Estimated by a model fitted to DFT

When Crᵢ-Hᵢ in baddeleyite (ZrO₂) is calculated with ML-predicted HSE06 hybrid DFT, the binding energy (positive if they attract) (Cr_i(0) + H_i(-1) → Cr_i–H_i(-1)) is 0.52 eV.
When O_{Zn}-Cᵢ in ZnO is calculated with ML-HSE06 hybrid DFT, the binding energy (positive if they attract) (O_Zn(0) + C_i(+1) → O_Zn–C_i(+1)) is 3.73 eV.
When Sr_{B}-Oᵢ in c-BN is calculated with estimated HSE06 hybrid DFT, the binding energy (positive if they attract) (Sr_B(+1) + O_i(0) + h⁺ → Sr_B–O_i(+2)) is 1.69 eV.
When F on O's site next to Li on Hf's site in HfO2 [Pca21] is calculated with ML-HSE06 hybrid DFT, the binding energy (positive if they attract) (F_O(+1) + Li_Hf(+1) → F_O–Li_Hf(+2)) is 0.52 eV.
We ran surrogate HSE06 hybrid DFT on Na_{Ga}-Clᵢ in GaN and found that its binding energy (positive if they attract) (Na_Ga(-2) + Cl_i(+1) → Na_Ga–Cl_i(-1)) is 1.85 eV.
When Ca_{Mg}-Sn_{Mg} in MgO is calculated with ML-predicted HSE06 hybrid DFT, the binding energy (positive if they attract) (Fermi level at mid-gap) is 0.02 eV.
When Ti_{Hf}-W_{Hf} in ordered Hf₀.₅Zr₀.₅O₂ [Pc] (ordered alloy structure) is calculated with ML-HSE06 hybrid DFT, the binding energy (positive if they attract) (Ti_Hf(0) + W_Hf(+1) → Ti_Hf–W_Hf(+1)) is 0.16 eV.
We ran ML-predicted HSE06 hybrid DFT on Si_{Zn}-V_{S} in zinc-blende ZnS and found that its binding energy (positive if they attract) (Si_Zn(0) + v_S(0) → Si_Zn–v_S(0)) is 1.5 eV.
When Li on La's site next to interstitial F in hexagonal La2O3 [P-3m1] is calculated with estimated HSE06 hybrid DFT, the binding energy (positive if they attract) (between neutral defects) is 0.15 eV.
We ran surrogate HSE06 hybrid DFT on Cl_{O}-Ta_{Al} in corundum (Al₂O₃) and found that its binding energy (positive if they attract) (Cl_O(-1) + Ta_Al(-2) → Cl_O–Ta_Al(-3)) is 2.01 eV.
We ran surrogate HSE06 hybrid DFT on Sb_{Cu}-Hᵢ in cuprite (Cu₂O) and found that its binding energy (positive if they attract) (Sb_Cu(0) + H_i(-1) → Sb_Cu–H_i(-1)) is 0.3 eV.
We ran ML-predicted HSE06 hybrid DFT on P_{C}-Liᵢ in 4H-SiC and found that its binding energy (positive if they attract) (P_C(+1) + Li_i(+1) → P_C–Li_i(+2)) is -0.28 eV.
When N on O's site next to interstitial Mn in rhombohedral LaAlO3 [R-3c] is calculated with ML-HSE06 hybrid DFT, the binding energy (positive if they attract) (N_O(-1) + Mn_i(0) → N_O–Mn_i(-1)) is 0.3 eV.
When Al_{Si}-Zn_{Si} in Si is calculated with ML-HSE06 hybrid DFT, the binding energy (positive if they attract) (Al_Si(-1) + Zn_Si(+1) → Al_Si–Zn_Si(0)) is 1.16 eV.
When Hf_{Be}-Nᵢ in wurtzite BeO [P6₃mc] is calculated with surrogate HSE06 hybrid DFT, the binding energy (positive if they attract) (Hf_Be(+2) + N_i(+1) → Hf_Be–N_i(+3)) is -1.46 eV.
When Cu_{Mo}-Kᵢ in 2H-MoS₂ [P6₃/mmc] is calculated with ML-predicted HSE06 hybrid DFT, the binding energy (positive if they attract) (Cu_Mo(-2) + K_i(+1) → Cu_Mo–K_i(-1)) is 1.09 eV.